About these data: all values are estimated by a machine-learned model of the named method and are neither calculated nor measured. Some random noise has been added.

System: one In atom in place of a host Ge atom placed at the ZrGe2-on-Ge(111) interface (remark: an idealized interface); functional: ML-r2SCAN; interfacial segregation energy (energy at the preferred interface site, taking the semiconductor interior as zero): -1.1 eV.
At the ML-r2SCAN level, the interfacial dopant segregation energy for an interstitial O atom in the interfacial region of Y5Sn3 (relaxed from COD 1527516)/Si(001) (remark: an idealized interface) is -0.9 eV.
In this work, the interfacial segregation energy for B occupying one Ge site at an interface site in the Cu (fcc)/Ge(110) stack (remark: an idealized interface) at the ML-r2SCAN level is 0.1 eV.
Based on ML-r2SCAN, the segregation energy (energy change on moving the dopant from inside the semiconductor to its most stable interface site) for the Pt_i defect at an interface site in the HfH2/Si(001) stack (remark: an idealized interface) is estimated at about -1.93 eV.
In the case of interstitial B at the buried interface of ZrPt3-covered SiGe(001) (remark: an idealized interface), the segregation energy (dopant energy at the best interface site minus that inside the semiconductor) from ML-r2SCAN is -2.75 eV.
The bulk-to-interface transfer energy (dopant energy at the best interface site minus that in the semiconductor) obtained with ML-r2SCAN for the P-on-Si substitution in the interfacial region of RhSi/SiGe(110) (remark: an idealized interface) is -1.3 eV.
The table lists the ML-r2SCAN interface segregation energy (lowest-energy interface site minus semiconductor bulk site) for a single Sb atom replacing Si in the interfacial region of CaAl2 (relaxed from COD 1010450)/Si(111) (remark: an idealized interface) as about -1.2 eV.
For the NiSi (MnP type)/Ge(001) heterointerface hosting Ga occupying one Ge site (remark: an idealized interface), the segregation energy (best interface site versus semiconductor bulk, negative values favour pile-up) at the ML-r2SCAN level of theory is -0.41 eV.
In the ML-r2SCAN description of As on a host lattice site at the interface between HfGe2 and Si(001) (remark: an idealized interface), the interface segregation energy is about -0.8 eV.
If ML-r2SCAN is used for the Er3Si5/Si(110) interface with Ag at an interstitial site (remark: an idealized interface), the resulting segregation energy (minimum dopant energy over interface sites minus its energy within the semiconductor) is -3.18 eV.
With the ML-r2SCAN functional, the interface segregation energy for one F atom in an interstitial position at the interface between Mn5Ge3 (Mn5Si3 type) and SiGe(110) (remark: an idealized interface) works out to about -1.4 eV.
Evaluating the bulk-to-interface segregation energy for C at an interstitial site at the interface of SiGe(110) with an overlayer of Pt2Si (remark: an idealized interface) with ML-r2SCAN gives about -0.33 eV.
Evaluating the interfacial dopant segregation energy for an extra Zr atom between lattice sites at an interface site in the amorphous Ga0.9Al0.1O1.5/Si(001) stack (remark: an idealized interface; a learned potential made the glass) with ML-r2SCAN gives -2.82 eV.
The dopant segregation energy (positive if the dopant prefers the semiconductor interior to every interface site) that ML-r2SCAN assigns to one Cr atom in an interstitial position placed at the ZrCu5-on-Si(111) interface (remark: an idealized interface) is -1.6 eV.
